{"formula": "KMo2SbO8", "sg": "P-1", "case": "evaluated at temperature T = 300 K", "xc": "ML-r2SCAN meta-GGA", "isotopically pure κph [W/(m K)]": 0.96}
{"formula": "NaLi3O2", "sg": "Ia-3", "case": "temperature: 300", "xc": "ML-r2SCAN meta-GGA", "isotopically pure average lattice thermal conductivity at room temperature (r2SCAN, BTE) [W/(m K)]": 5.9}
{"formula": "Cd3Zn2TeSe4", "sg": "Imm2", "case": "evaluated at temperature T = 300 K", "xc": "ML-r²SCAN+rVV10", "isotopically pure κph [W/(m K)]": 3.5}
{"formula": "K2NaInAs2", "sg": "Ibam", "case": "at 300 K", "xc": "ML-r²SCAN+rVV10", "isotopically pure κph [W/(m K)]": 1.65}
{"formula": "SrCr2Se2S2", "sg": "C2221", "case": "evaluated at temperature T = 300 K", "xc": "ML-r2SCAN meta-GGA", "isotopically pure κph [W/(m K)]": 3.13}
{"formula": "AgMg2BTe4", "sg": "Cm", "case": "evaluated at temperature T = 300 K", "xc": "ML-r²SCAN+rVV10", "isotopically pure κph [W/(m K)]": 1.18}
{"formula": "Ag2Cu4Ta2TeSe7", "sg": "Cm", "case": "temperature: 300", "xc": "ML-r²SCAN+rVV10", "isotopically pure average lattice thermal conductivity at room temperature (r2SCAN, BTE) [W/(m K)]": 2.13}
{"formula": "ZnBe2O3", "sg": "Pnma", "xc": "ML-r2SCAN meta-GGA", "isotopically pure average lattice thermal conductivity at room temperature (r2SCAN, BTE) [W/(m K)]": 26.8}
{"formula": "BiAl2N3", "sg": "Cc", "xc": "ML-r²SCAN+rVV10", "isotopically pure average lattice thermal conductivity at room temperature (r2SCAN, BTE) [W/(m K)]": 15.1}
{"formula": "Gd4Al3Ag3Sn3S18", "sg": "I-4", "xc": "ML-r2SCAN meta-GGA", "isotopically pure average lattice thermal conductivity at room temperature (r2SCAN, BTE) [W/(m K)]": 0.63}
{"formula": "defect chalcopyrite manganese gallium sulfide", "case": "evaluated at temperature T = 300 K", "xc": "ML-r2SCAN meta-GGA", "isotopically pure κph [W/(m K)]": 11.2}
{"formula": "LaGa3Se6", "sg": "R-3m", "case": "evaluated at temperature T = 300 K", "xc": "ML-r²SCAN+rVV10", "isotopically pure κph [W/(m K)]": 1.22}
{"formula": "beta-K2Hg3Ge2S8", "case": "evaluated at temperature T = 300 K", "xc": "ML-r2SCAN meta-GGA", "isotopically pure κph [W/(m K)]": 0.61}
{"formula": "CsGeAt3", "sg": "R3m", "case": "at 300 K", "xc": "ML-r²SCAN+rVV10", "isotopically pure κph [W/(m K)]": 0.48}
{"formula": "Ra2RuH6", "sg": "R-3m", "case": "evaluated at temperature T = 300 K", "xc": "ML-r2SCAN meta-GGA", "isotopically pure κph [W/(m K)]": 5.6}
{"formula": "FeHCl", "sg": "P4/nmm", "case": "evaluated at temperature T = 300 K", "xc": "ML-r2SCAN meta-GGA", "isotopically pure κph [W/(m K)]": 5.1}
{"formula": "BeMgSi2As4", "sg": "I-4", "case": "evaluated at temperature T = 300 K", "xc": "ML-r2SCAN meta-GGA", "isotopically pure κph [W/(m K)]": 35}
{"formula": "Be2MgGeS4", "sg": "Pc", "case": "at 300 K", "xc": "ML-r2SCAN meta-GGA", "isotopically pure κph [W/(m K)]": 8.7}
{"formula": "AgMg2InS4", "sg": "Cm", "xc": "ML-r2SCAN meta-GGA", "isotopically pure average lattice thermal conductivity at room temperature (r2SCAN, BTE) [W/(m K)]": 1.88}
{"formula": "Mg5TeSe4", "sg": "I4/m", "case": "at 300 K", "xc": "ML-r²SCAN+rVV10", "isotopically pure κph [W/(m K)]": 4.4}
{"formula": "C3H6ClNO", "sg": "P21/c", "xc": "ML-r2SCAN meta-GGA", "isotopically pure average lattice thermal conductivity at room temperature (r2SCAN, BTE) [W/(m K)]": 1.45}
{"formula": "Ca3ZnS4", "sg": "Cmmm", "xc": "ML-r2SCAN meta-GGA", "isotopically pure average lattice thermal conductivity at room temperature (r2SCAN, BTE) [W/(m K)]": 2.10}
{"formula": "tristrontium dinitride", "sg": "I41/a", "case": "evaluated at temperature T = 300 K", "xc": "ML-r2SCAN meta-GGA", "isotopically pure κph [W/(m K)]": 2.08}
{"formula": "Nd2O3", "sg": "C2/m", "xc": "ML-r2SCAN meta-GGA", "isotopically pure average lattice thermal conductivity at room temperature (r2SCAN, BTE) [W/(m K)]": 3.15}